Machine-learning estimates for real and hypothetical materials (not first-principles results)

Compound & Symmetry & Method & Remark & Estimated energy gap including spin-orbit interaction [eV] \\
\hline
Ca4HfO6 & R-3c & ML-HSE06 & - & 5.62 \\
triclinic RaSn2CsBr8 & P-1 & ML-r2SCAN+U+rVV10 & - & 0.36 \\
hexagonal CoScAs & P6_3/m & ML-r2SCAN & - & 0.01 \\
Ba2NiAu3Ga4 & P-4m2 & ML-r2SCAN & - & 0.00 \\
monoclinic ZnCa2N2 & C2/m & ML-GW (G0W0@r2SCAN) & - & 1.58 \\
tetragonal PtNb4Ag4 & I4/mmm & ML-r2SCAN & - & 0.00 \\
monoclinic Al2AuSr8 & C2/m & ML-r2SCAN & - & 0.00 \\
tetragonal In2SrCd2O6 & I4/mmm & ML-HSE06 & - & 1.57 \\
rhombohedral Ho7Sm2Cs21Te21S3 & R-3 & ML-HSE06 & 4f levels left out & 2.48 \\
Na2Ti12Sn3B20Sb & Pm & ML-r2SCAN+rVV10 & - & 0.00 \\
triclinic AuSBr8 & P-1 & ML-r2SCAN+rVV10 & - & 0.88 \\
SrIrZn & Imma & ML-r2SCAN & - & 0.00 \\
SrBiO3 & C2/m & ML-r2SCAN & - & 0.43 \\
monoclinic Sn3TeSe2 & C2/c & ML-HSE06 & - & 0.11 \\
rhombohedral KAuF6 (potassium hexafluoroaurate(V)) & R-3 & ML-HSE06 & - & 4.42 \\
Rb28HgMg7Ge14 & R-3 & ML-HSE06 & - & 0.82 \\
monoclinic Si11CN16 & Pm & ML-r2SCANh & - & 5.10 \\
monoclinic CdNa6Ge2 & C2/m & ML-r2SCAN & - & 0.04 \\
triclinic S16Br12F3NO4 & P-1 & ML-HSE06 & - & 2.81 \\
trigonal Pd2Ag3Ga4 & P-3m1 & ML-r2SCAN & - & 0.00 \\
orthorhombic Th3As & Pbcm & ML-r2SCAN & - & 0.00 \\
triclinic C10H11B3O4 & P-1 & ML-HSE06 & - & 4.19 \\
monoclinic U2ScLi3N6 & C2/m & ML-HSE06 & - & 2.23 \\
Cu3Hf2Nb2O12 & P-1 & ML-r2SCAN+U & - & 2.06 \\
monoclinic Zn2Li2SbSe6 & C2/m & ML-r2SCAN+rVV10 & - & 0.00 \\
rhombohedral InTlF6 & R-3 & ML-GW (G0W0@r2SCAN) & - & 6.37 \\
monoclinic NpCeSr2S6 & P2_1/c & ML-r2SCAN+rVV10 & - & 0.45 \\
Ba4IrO6 & R-3c & ML-r2SCAN & - & 0.13 \\
K3Y2(NH2)9 & R-3c & ML-HSE06 & - & 4.21 \\
tetragonal Al4Rh5Sc & P4/mmm & ML-r2SCAN & - & 0.00 \\
triclinic Cu4Pt7Mn & P-1 & ML-r2SCAN & - & 0.00 \\
cubic Cd12Mg3BaTe16 & I-43m & ML-HSEsol & - & 1.60 \\